Approximate values: calculated results with some random noise added.

The predicted segregation energy per defect for a Σ11(113) grain boundary in Ir with O in hole 1, using approximate r2SCAN (VASP, on a learned potential's structure, cutoff ev: 450, mesh ang: 32), is -1.71 eV.
Our approximate HSE06 (VASP, on a learned potential's structure, coarse mesh) estimate of the segregation energy per defect for the P-doped Ir Σ11(113) grain boundary (substitution at the loose site) is about -1.24 eV.
The approximate LDA (VASP, on a learned potential's structure) functional places the segregation energy per defect for a Σ3(112) grain boundary in Cu with S in hole 1 and O in hole 2 and O for its tight atom at about -0.70 eV.
This section concerns a (21$\bar{3}$0) grain boundary in ruthenium with interstitial oxygen at both site 1 and site 2, whose segregation energy per defect in approximate r2SCAN meta-GGA is about -2.2 eV.
